Rough figures, taken from calculations and perturbed at random

approximate DFT-HSE06 run on alpha-quartz germania (P3121), defect pair of a substitutional Hf impurity at the Ge site and a substitutional Hf impurity at the Ge site (Hf(Ge)–Hf(Ge)) finished: binding energy (positive if they attract) (Hf_Ge(0) + Hf_Ge(+1) → Hf_Ge–Hf_Ge(+1)) = 0.52 eV
approximate DFT-HSE06 run on 4H-silicon carbide (P63mc), defect pair of a N interstitial defect and a substitutional Cl impurity at the C site (N(i)–Cl(C)) (remark: N_i can rearrange into a lower defect) finished: binding energy (positive if they attract) (Fermi level at the conduction band's bottom) = 2.05 eV